Estimates, from a fitted model

For each compound: ML-estimated band gap energy [electronvolts]; ML-estimated fusion temperature [K]
Mn₁.₉₂O₀.₉₆I₀.₀₁₂N₀.₁₀₈ = 1.6 1629
AgInS₀.₁₆Se₁.₈₄ = 1.3 1129
TiCu₃B₆Te₁₂S₂ = 0.67 1033
SrGaSn₂S₆ = 2.2 1160
BeAgPSe₄ = 2.3 947
In₀.₂₈Ga₀.₇₂N = 2.4 1938
Ti₀.₉₂Ge₀.₀₈O₂ = 3.3 1839
Lu0.99Ce0.01PO4 = 8.7 1968
KAg3S2 = 1.3 1069
SnO₀.₄Te₁.₆ = 0.51 828
Br₃Sb₀.₀₈In₁.₉₂S₂ = 2.5 753
KGd₂Ag₃Se₅ (space group Cmcm) = 1.7 1320
PCsSe₂O₇ (space group Cmcm) = 5.0 836
CaZrAl₂PbO₈ = 3.7 1797
C2NaVCl6 = 2.2 586
ZnLa1.96In0.04Se4 = 2.0 1632
Li₁₀Al₈Cd₃Te₁₂Se₈ = 2.8 1121
Cs2ZnGeSe4 = 2.5 1038
NaTi2Al4.4Fe0.6O12 = 2.8 1702
CaSr₂N₂ = 1.8 1474
Ba₀.₉₉Ca₀.₀₁HfO₃ (space group Pnma) = 5.4 3018
Ho3VO7 = 2.6 2043
Nd₀.₈Y₀.₂H₃O₃ = 5.4 958
LaHoS₃ = 2.2 1939